Estimated by a model fitted to DFT

estimated HSE06 predicts that the Hf-Sr pair (HfCe–SrCe) in ceria (CeO2) (space group Fm-3m, cubic) has a binding energy (positive if they attract) (Hf_Ce(0) + Sr_Ce(-2) → Hf_Ce–Sr_Ce(-2)) of 0.29 eV.
ML-HSE06 gives the C-Ni pair (CAs–NiGa) in GaAs a binding energy (positive if they attract) (between neutral defects) of -0.11 eV.
surrogate HSE06 gives the Hf-N pair (HfMg–NO) in MgO (remark: shallow levels aren't counted) a transition level above valence band (+1/0) of 5.98 eV.
ML-predicted HSE06 predicts that the Sc-Se pair (ScB–SeN) in hexagonal BN has a binding energy (positive if they attract) (Sc_B(0) + Se_N(+1) → Sc_B–Se_N(+1)) of 0.37 eV.
estimated HSE06 gives the Hf-Nb pair (HfGa–NbGa) in GaN a binding energy (positive if they attract) (Hf_Ga(+1) + Nb_Ga(0) + e⁻ → Hf_Ga–Nb_Ga(0)) of 0.34 eV.
surrogate HSE06 gives Mg on Si's site next to S on Si's site in 4H-SiC (space group P63mc) a binding energy (positive if they attract) (between neutral defects) of 4.58 eV.
ML-predicted r2SCAN predicts that interstitial Zn (Zn_i) diffusion in monoclinic ZrO2 (charge state 0) has a migration barrier of 2.1 eV.
ML-estimated HSE06 gives Ag on Ge's site next to Te on Ge's site in diamond-cubic Ge (space group Fd-3m) a binding energy (positive if they attract) (Ag_Ge(-2) + Te_Ge(+2) → Ag_Ge–Te_Ge(0)) of 1.6 eV.
ML-predicted r2SCAN gives interstitial B (B_i) diffusion in CdTe (charge state 0) a migration barrier of 0.75 eV.
estimated HSE06 gives the C-vacancy pair (CO–VGa) in monoclinic Ga2O3 a binding energy (positive if they attract) (C_O(+4) + v_Ga(-1) → C_O–v_Ga(+3)) of 6.89 eV.
surrogate HSE06 predicts that the Lu-Zr pair (LuBe–ZrBe) in wurtzite BeO (space group P6_3mc, hexagonal) (remark: shallow levels aren't counted) has a transition level above valence band (+1/0) of 7.37 eV.
ML-predicted HSE06 predicts that the Co-H pair (Co_i–H_i) in cubic C (space group Fd-3m, cubic) (remark: shallow levels aren't counted) has a transition level above valence band (+1/0) of 1.98 eV.
surrogate HSE06 gives the Cd-P pair (CdGa–PSb) in GaSb a binding energy (positive if they attract) (Cd_Ga(-1) + P_Sb(0) → Cd_Ga–P_Sb(-1)) of 0.26 eV.
estimated HSE06 predicts that Nb on Zn's site next to interstitial H in ZnTe (space group F-43m) has a binding energy (positive if they attract) (between neutral defects) of 2.02 eV.
ML-predicted HSE06 predicts that the F-Ga pair (FO–GaO) in monoclinic HfZrO4 (space group Pc, monoclinic) (ordered alloy) (remark: shallow levels aren't counted) has a transition level above valence band (+1/0) of 2.97 eV.
estimated HSE06 gives the Mo-N pair (Mo_Si–N_i) in Si a binding energy (positive if they attract) (Mo_Si(0) + N_i(0) → Mo_Si–N_i(0)) of 1.31 eV.